Source of all values: a machine-learned model estimating the named method's output, not calculations or measurements. Some random noise has been added.

In estimated DFT-HSE06, the binding energy of the added interstitial associated with one Ag atom in an interstitial position attached to the vacancy-centred Mg4V cluster in silicon-I (remark: all defects neutral) is 3.51 eV.
Note on the (Ru_i + N_i) complex in germanium (Ge): binding energy of the complex (neutral defects, energy cost of separating the pair) with estimated DFT-HSE06 is about 2.38 eV.
At the estimated DFT-r2SCAN level, the interface segregation energy (lowest-energy interface site minus semiconductor bulk site) for one S atom in an interstitial position at the interface between ZrSi and Ge (111) (remark: an idealized interface) is about -2.7 eV.
The pair binding energy (energy released on pairing) for neutral defects obtained with estimated DFT-HSE06 for the complex formed by Li at an interstitial site and a Nb atom occupying a Si lattice site in zinc blende SiGe (ordered alloy structure) is 0.5 eV.
The estimated DFT-HSE06 functional places the binding energy (positive if they attract) (between neutral defects) for interstitial H next to interstitial S in 4H-SiC (P63mc) at 2.57 eV.
The table lists the estimated DFT-HSE06 E_bind for neutral pair from neutral constituents (positive if bound) for the O(i)–Bi(N) center in β-silicon nitride (P63/m) as about 4.3 eV.
